Rough figures, taken from calculations and perturbed at random

With approximate hybrid DFT (HSE06), we obtain for the germanium-calcium pair (GeZr–CaZr) in monoclinic ZrO2 (P21/c) a binding energy (positive if they attract) (Ca_Zr(-2) + Ge_Zr(0) → Ca_Zr–Ge_Zr(-2)) of 0.58 eV.

Calculations on the vacancy-germanium pair (VSi–GeSi) in 4H-SiC with approximate hybrid DFT (HSE06) (remark: Ge_Si–v_Si(0) can rearrange into a lower defect; Ge_Si–v_Si can rearrange into a lower defect; v_Si can rearrange into a lower defect) yield a binding energy (positive if they attract) (between neutral defects) of 0.64 eV.

With approximate hybrid DFT (HSE06), we obtain for Al on B's site next to N on B's site in h-BN (P63/mmc) a binding energy (positive if they attract) (between neutral defects) of 0.5 eV.

With approximate hybrid DFT (HSE06), we obtain for the hydrogen-cadmium pair (H_i–Cd_In) in ZB InP a binding energy (positive if they attract) (Cd_In(-1) + H_i(+1) → Cd_In–H_i(0)) of 0.82 eV.